We used a machine-learned model to estimate what the named method would give for every value below; these are not calculations or measurements. Some random noise has been added.

With ML-estimated r2SCAN, the segregation energy for the Bi_Ge substitutional defect at an interface site in the Er3Si5/Ge(100) stack (remark: an idealized interface) is -1.4 eV.
This section concerns Sn substituting for Si at the buried interface of YPb2-covered Si(111) (remark: an idealized interface), whose dopant segregation energy (best interface site relative to the semiconductor interior, negative if the interface is preferred) in ML-estimated r2SCAN is -0.6 eV.
The short answer is that the ML-estimated r2SCAN segregation energy (energy change on moving the dopant from inside the semiconductor to its most stable interface site) for In on the Si sublattice at the boundary between Si(110) and a film of CaGe (CrB type) (remark: an idealized interface) is about -1.1 eV.
Within ML-estimated r2SCAN, the solute segregation energy (energy with the dopant at its preferred interface site less that with it in the semiconductor) for Be on a host lattice site where Nb2Se meets Si(100) (remark: an idealized interface) comes to -2.1 eV.
The ML-estimated r2SCAN interfacial segregation energy for the Be-on-Ge substitution sitting between the Rh film and the Ge(110) surface (remark: an idealized interface) is -1.04 eV.
For reference, the ML-estimated r2SCAN best-site segregation energy (interface minus semiconductor interior) for an extra F atom between lattice sites at the interface of Si(100) with an overlayer of a-Y0.8Sr0.2O1.4 (remark: an idealized interface; a learned potential made the glass) is -1.8 eV.
Method: ML-estimated r2SCAN; property: segregation energy (dopant energy at the best interface site minus that inside the semiconductor); structure: the a-SiO1.22N0.52/Si(100) interface with Sn occupying one Si site (remark: an idealized interface; a learned potential made the glass); value: about -0.37 eV.
ML-estimated r2SCAN segregation energy per atom (most stable interface position minus a position inside the semiconductor) for an interface between RhTe2 and Ge(110) containing a substitutional Al atom (remark: an idealized interface): -0.7 eV.
Next is Ti2AlC on SiGe(100) with the Mo interstitial at the interface (remark: an idealized interface), where ML-estimated r2SCAN puts the segregation energy per dopant atom at -3.0 eV.
With ML-estimated r2SCAN, the bulk-to-interface segregation energy for the Ni_i defect at the plane of contact between Na and Ge(111) (remark: an idealized interface) is -0.9 eV.
The ML-estimated r2SCAN functional places the bulk-to-interface segregation energy for substitutional Ga on the Si site at the interface between Re and Si(100) (remark: an idealized interface) at -1.39 eV.
The ML-estimated r2SCAN number for the segregation energy of an interstitial Al atom at the junction of Ca and Ge(100) (remark: an idealized interface) is -3.44 eV.
In the case of a substitutional N atom at the junction of YCu2 (relaxed from COD 2310298) and Si(111) (remark: an idealized interface), the interfacial segregation energy (energy at the preferred interface site, taking the semiconductor interior as zero) from ML-estimated r2SCAN is -2.4 eV.
